Compound, Symmetry, Functional, Remark, Result
Pr3GeN (1 1 1), Pm-3m, ML-r2SCAN+rVV10, -, surface energy σ 1.22 J/m^2
"Tc3Ta gate electrode on HfSiO4, with 7 interfacial O atoms per nm²", -, ML-r²SCAN, a learned potential made the glass, unrelaxed work of adhesion 1.60 J/m^2
W/diamond (100) interface, -, ML-r²SCAN, -, interfacial energy γ 4.42 J/m^2
GdYI2Cl4, Amm2, ML-HSE, -, predicted energy band gap 3.67 eV
K3Cr2H9, P63/mmc, ML-r²SCAN, -, conduction-band effective mass 2.30 m_0
La2PdScO6, P42/m, ML-DD-r2SCANH with spin-orbit coupling, -, predicted energy band gap 2.35 eV
P63/mmc Cd(10-10) on C2/m CuNbO3(110), -, ML-r2SCAN+rVV10 with HSE06 band edges, this method failed a lab check, n-type SBH 0.21 eV
Zn7Si6, R-3m, ML-r²SCAN, -, predicted energy band gap 0.00 eV